Approximate values from a learned model for possibly hypothetical materials (not calculations):

We ran ML-DFT (r2SCAN) on the Dy-Cd-Ga compound DyCdGa (space group #189) and found that its bulk over shear modulus is 1.43.
When lithium aluminum chromium oxide (Li2AlCrO4) (space group #10) is calculated with ML-r²SCAN+U, the distance to the next valence band of its spin is 0.133 eV.
We ran ML-DFT (r2SCAN) on barium copper arsenide (Ba2Cu3As4) (space group #72) and found that its interband ε2 (2 eV) is 12.6.
When zirconium ruthenium antimonide (Zr2Ru5Sb) (space group #55) is calculated with ML-DFT (r2SCAN), the resistivity times mean free path along best axis is 13.0 ×10⁻¹⁶ Ω m².
We ran ML-r²SCAN+U+rVV10 on molybdenum oxide (Mo4O11) (space group #9) and found that its lead of parallel spins over the best other order is -8 meV per magnetic atom.
When the Ga-Pd-Al compound GaPd6Al (space group #122) is calculated with ML-DFT (r2SCAN), the reflectance (550 nm) is 62.0 %.
We ran ML-r²SCAN+rVV10 shifted to the HSE06 gap on C12H19P3O3 (space group P21) and found that its refractive index at 589 nm is 1.73.
When Sr5Mg7Si2Ge4Bi (space group #2) is calculated with ML-DFT (r2SCAN), the lowest plasmon is 12.1 eV.
We ran ML-r²SCAN+rVV10 on BaRbYTe3 (space group P21/m) (at 300 K) and found that its tunnelling percent of conductivity is 8.7.
We ran ML-DFT (r2SCAN) on the Yb-In compound YbIn3 (space group #221) and found that its states at the Fermi level is 0.481 per eV per atom.
We ran ML-r²SCAN+rVV10 on Ba2SeF2 (space group #139) (temperature: 300 K) and found that its isochoric heat capacity is 1.61 MJ/(m³ K).
We ran ML-DFT (r2SCAN) on the La-Zn-Mg compound La2Zn5Mg3 (space group #99) and found that its elastic constant (C66) is 32.9 GPa.
When zirconium iron silicide (ZrFe2Si) (space group #225) is calculated with ML-DFT (r2SCAN), the mean sound speed is 4.52 km/s.
We ran ML-hybrid DFT (HSE06) on BeMg2O3 (space group Immm) and found that its birefringence is 0.016.
We ran ML-DFT (r2SCAN) on the Sr-Ca-Au-Zn compound SrCaAuZn (space group #38) and found that its lowest plasma frequency is 3.20 eV.
When In on Cd's site in CdMgTe2 (space group I-42d) (in the growth that favours it most) is calculated with ML-r²SCAN+rVV10 with HSE06 band edges (remark: further charges may be stable), the formation energy with Fermi level at valence band top (charge -1) is 3.08 eV.
We ran ML-DFT (r2SCAN) on Y2Co2SiC (space group #71) and found that its log moment slope with log volume is 4.63.
When Y6P2SeS3 (space group #12) is calculated with ML-DFT (r2SCAN), the colour CIELAB (L*) is 49.9.
We ran ML-r²SCAN+rVV10 on francium rubidium copper antimonide (Fr4RbCuSb2) (space group #2) and found that its hole density of states mass is 2.97 m_e.
We ran ML-DFT (r2SCAN) on Gd3AuPS7 (space group #173) (temperature: 300 K) and found that its tunnelling percent of conductivity is 12.6.
We ran ML-DFT (r2SCAN) on bismuth cesium oxide (BiCsO2) (space group #166) and found that its hole density of states mass is 4.0 m_e.
We ran ML-r²SCAN+rVV10 shifted to the HSE06 gap on Cs3Li2GeSbS7 (space group #115) and found that its Abbe number is 16.5.
When the Cu-Ga compound CuGa8 (space group #139) is calculated with ML-DFT (r2SCAN), the absorption of a small sphere in water (700 to 1350 nm) is 0.694 μm²/μm³.
When yttrium platinum antimonide (Y2Pt5Sb2) (space group #123) is calculated with ML-DFT (r2SCAN), the states at the Fermi level is 0.331 per eV per atom.
When copper ruthenium oxide (Cu2RuO6) (space group #11) is calculated with ML-DFT (r2SCAN), the lead of parallel spins over the best other order is -18 meV per magnetic atom.
We ran ML-r²SCAN+rVV10 on lithium titanium oxide (Li2TiO) (space group #123) and found that its elastic constant (C11) is 170 GPa.
When barium lithium magnesium phosphide (Ba2LiMgP5) (space group #72) is calculated with ML-r²SCAN + SOC, the r2SCAN gap with the coupling is 0.57 eV.
We ran ML-DFT (r2SCAN) on lanthanum gallium hafnium selenide (La3Ga5HfSe14) (space group #150) and found that its strongest infrared line's intensity is 1047 km/mol.
When the Mg-Zr-Ni compound MgZr2Ni2 (space group #127) is calculated with ML-DFT (r2SCAN), the interband ε2 (0.75 eV) is 50.6.
We ran ML-DFT (r2SCAN) on La2SiO4(CO3) (space group P-1) and found that its hole Frohlich coupling is 6.3.
We ran ML-DFT (r2SCAN) on iron copper selenide (Fe3CuSe2) (space group #12) and found that its states at the Fermi level is 0.364 per eV per atom.
We ran ML-DFT (r2SCAN) on the Sc-Rh-Au-In compound ScRhAuIn (space group #216) and found that its hydrostatic bulk modulus is 139 GPa.